Estimates, from a fitted model

# ML-estimated melting point [kelvins]
ScBr$_3$ (scandium(III) bromide) [C2/m, no. 12] 980
Pb$_3$Er$_3$GdO$_9$ 1700
KCaBr$_3$ (potassium calcium bromide) [Pm-3m, no. 221] 950
TlMnCl$_3$ (thallium manganese trichloride) 780
O$_{18}$Sc$_4$Se$_4$Zr 1500
Zr3AuF15 750
KNd2AgS4 1500
Ag$_5$In$_2$AlF$_{14}$ 870
TlRb [Fd-3m, no. 227] 680
ZnI$_2$O$_8$ 660
Ca3Mn2GeO8 1800
K2CaGe5O12 1400
Sc$_2$GdK$_6$I$_3$Br$_{12}$ 880
Sn$_2$Pr$_4$Na$_9$Sb$_3$S$_{19}$ 1100
Mg$_3$Lu [Cmcm, no. 63] 1100
CsCl$_{0.8}$Br$_{0.2}$ 900